Estimated by a model fitted to DFT

Y5Ge3 (10-10) deposited on Pd2Si (10-10) | ML-estimated r²SCAN+rVV10 | interface separation energy 3.11 J m-2
Tc (0001) deposited on Rh (100) | ML-estimated r²SCAN+rVV10 | interface separation energy 5.31 J m-2
Nb3Sn (100) deposited on AgYTe2 (001) | ML-estimated r²SCAN+rVV10 (remark: this method failed a lab check: work of separation) | interface separation energy 1.76 J m-2
MoSi2 (001) deposited on Pm (0001) | ML-estimated r²SCAN+rVV10 | interface separation energy 3.44 J m-2
Hf3AlN (010) deposited on Cu (100) | ML-estimated r²SCAN+rVV10 | interface separation energy 3.98 J m-2
Ni3B (010) deposited on AuZn (100) | ML-estimated r²SCAN+rVV10 | interface separation energy 3.98 J m-2
Y (0001) on FeSi-type CoSi (110) | ML-estimated r²SCAN+rVV10 (remark: this method has passed no lab check, and failed one on pairs that react) | work of interfacial separation per unit area 3.51 J m-2
HfMo2 (111) deposited on Rb2S (111) | ML-estimated r²SCAN+rVV10 (remark: this method failed a lab check: work of separation) | interface separation energy 1.58 J m-2
Fm-3m VH2(111) on Pm-3m LaB6(111) | ML-estimated r²SCAN+rVV10 | interface separation energy 2.46 J m-2
NiSi2 (111) deposited on Rb2Se (110) | ML-estimated r²SCAN+rVV10 (remark: this method failed a lab check: work of separation) | interface separation energy 0.67 J m-2
Ce(001) on Nb2C(0001) (anti-CdI2 structure) | ML-estimated r²SCAN+rVV10 (remark: this method has passed no lab check, and failed one on pairs that react) | work of interfacial separation per unit area 3.29 J m-2
Ni (100) deposited on ZrOS (110) | ML-estimated r²SCAN+rVV10 (remark: this method failed a lab check: work of separation) | interface separation energy 2.25 J m-2